NaCaBSe3 (space group Pnnm) by ML-r2SCANh => predicted Eg 3.05 eV
amorphous Ni58Hf42 oxynitride with 20% N by ML-r2SCAN with HSE06's shift (remark: a learned potential made the glass; this method failed a lab check) => predicted Tauc bandgap Eg 3.55 eV
(0 1 1)-oriented Ta2Si11Sn12PbO51 surface (space group P21/c) by ML-r²SCAN => E_vac − E_VBM 5.70 eV
amorphous Ta55Ti26Ge19 oxide by ML-r2SCAN+rVV10 (remark: a learned potential made the glass) => modulus of elasticity 89 GPa
a-HfO2 covered by largely disordered Cr3Au, with 7 interfacial O atoms per nm² by ML-r²SCAN (remark: a learned potential made the glass) => unrelaxed Wad 2.55 J m⁻²
MoLaB4 (space group Pbam), at 300 K by ML-r²SCAN => phonon thermal conductivity of the isotopically pure crystal 32 W m⁻¹ K⁻¹
amorphous Ta46Hf27Mg27 oxide by ML-r2SCAN with HSE06's shift (remark: a learned potential made the glass; this method failed a lab check) => predicted Tauc bandgap Eg 4.93 eV
Au3Zn deposited on CdS(000-1) by ML-r²SCAN => interface energy E_int 0.46 J m⁻²
(3 1 -1)-oriented Y2LaC4 surface (space group C2/m) by ML-r²SCAN => WF 2.44 eV
Sr3Ca3Zn2Pt9 (space group Pmmm) by ML-r²SCAN => plasma energy ħω_p 3.61 eV
TiC(100)/single-layer h-BN by ML-r2SCAN+rVV10 with HSE06 band edges (remark: this method failed a lab check) => Schottky barrier height for electrons 3.08 eV
SrSiH6 (space group R-3m) by ML-r²SCAN => predicted Eg 2.48 eV
Y3B18IrN12O15 (space group R-3) by ML-r²SCAN => elastic shear modulus 44.6 GPa
RhCuGe4 (space group P4/mmm) by ML-r²SCAN => predicted Eg 0.00 eV
(11-23)-oriented Pd3MgCa2 surface (space group R-3m) by ML-r²SCAN => WF 3.24 eV
LuNbO4 (space group P2/c) by ML-HSE => high-frequency relative permittivity 4.41
Bi2Al2Ba4H6O7 (space group I4/mcm) by ML-r²SCAN => hole mass 0.85 m_e
Fm-3m K2S(110) on P-3m1 SrMg2N2(0001) by ML-r2SCAN+rVV10 with HSE06 band edges => valence band lineup (K2S measured from SrMg2N2) -1.47 eV
Co10MnMg7La9 (space group Immm), neutral cobalt monovacancy, Co-rich by ML-r²SCAN => energy of formation 0.17 eV
Ca2MoSe3 (space group P-1) by ML-r2SCAN+rVV10 (remark: without LO-TO splitting) => highest-frequency Γ mode without LO–TO splitting 274 cm⁻¹
amorphous In74Sb20Si6 oxide by ML-r2SCAN+rVV10 (remark: a learned potential made the glass) => ρ 6.49 g/cm3
(2 0 -1)-oriented CaTiP2O8 surface (space group C2/c), from the bulk band edges by ML-HSE => E_vac − E_VBM 9.32 eV
Au(100)/single-layer SnSe by ML-r2SCAN+rVV10 with HSE06 band edges (remark: this method failed a lab check) => Schottky barrier height for electrons 0.85 eV
C-type Lu2Si2O7, at 300 K by ML-r²SCAN => phonon thermal conductivity of the isotopically pure crystal 9.3 W m⁻¹ K⁻¹
Y3Au2 deposited on Ga2AsP(110) by ML-r²SCAN => interface energy E_int -1.26 J m⁻²
CsSeF5 (space group P-1) by ML-r²SCAN => me* 3.3 m_e
a-Ge–Si–Se (13 at.% Ge, 24 at.% Si and 63 at.% Se) by ML-r²SCAN (remark: a learned potential made the glass) => εs 7.44
a-Sb–Se (14 at.% Sb and 86 at.% Se) by ML-r2SCAN with HSE06's shift (remark: a learned potential made the glass; this method failed a lab check) => predicted Tauc bandgap Eg 1.28 eV
(1 0 1)-oriented Mn4Ti5Mg surface (space group P4/mmm) by ML-r2SCAN+rVV10 => surface energy 2.10 J m⁻²
amorphous In14Zn14Te44Se28 by ML-r2SCAN with HSE06's shift (remark: a learned potential made the glass; this method failed a lab check) => predicted Tauc bandgap Eg 0.87 eV
Cu2Na14O9 (space group P-3), nitrogen substitutional on oxygen by ML-HSE (remark: further charges may be stable) => charge-state transition level (0/-) referenced to the VBM 2.34 eV
NbBiS4 (space group Pmn21) by ML-HSE => predicted Eg 1.06 eV